Surrogate-model predictions for real and hypothetical materials:

When Rb migration by the interstitial mechanism in Rb3NbS4 (I-43m) (charge: 1, path: the easiest) is calculated with ML-HSE06 on a learned potential's paths, the migration barrier is 0.15 eV. We ran ML-r2SCAN+rVV10 on Si<sub>2</sub>B<sub>4</sub>Te<sub>2</sub>CS<sub>2</sub>N (P-1, #2) (temp. 300 K) and found that its isotopically pure lattice thermal conductivity is 39 W/(m K). When a TiCu<sub>2</sub>Al/Si(001) stack is calculated with ML-r²SCAN, the interface energy is 0.95 J/m². We ran ML-HSE on Sn on Mg's site in MgGeO3 (R-3) (remark: further charges may be stable) and found that its transition level above valence band (+1/0) is 4.31 eV. When a Ru(10-10) contact to monolayer WS<sub>2</sub> is calculated with ML-r2SCAN+rVV10 with HSE06 band edges (remark: this method failed a lab check), the electron barrier is 0.87 eV. When the (2-10) PbGd<sub>2</sub>F<sub>8</sub> surface (C2/m, #12) (from the bulk band edges) is calculated with ML-r²SCAN, the ionization potential is 8.07 eV. When the (001) La<sub>4</sub>ZnO<sub>4</sub>TeSe<sub>2</sub> surface (I-4m2, #119) is calculated with ML-r²SCAN, the ionization potential is 5.97 eV. We ran ML-r2SCAN on a learned potential's paths on oxygen interstitial migration in Mo<sub>3</sub>Sb<sub>2</sub>O<sub>12</sub> (Pbcn, #60) (path: the easiest) and found that its migration barrier is 0.96 eV.